Surrogate-model predictions for real and hypothetical materials (not calculations).

With an ML model of a dielectric-dependent hybrid + SOC, we obtain for SrSnO₃/Na₀.₅K₀.₅SbO₃, strained to NdGaO₃ (001) (remark: this method failed a lab check) a VBM of SrSnO₃ relative to K₀.₅Na₀.₅SbO₃ of 0.09 eV.

Calculations on the (11-20) surface of Ba6Al2Ga2Te7Se5 (P63) with ML-r²SCAN+rVV10 yield an E_vac − E_VBM of 4.26 eV.

With ML-r2SCAN, we obtain for Zr₂VAl₃ (R3̄m) a predicted band gap of 0.00 eV.

Calculations on FrCu₂Cl₃ (P2₁) with ML-r2SCAN yield a B0 of 19.3 GPa.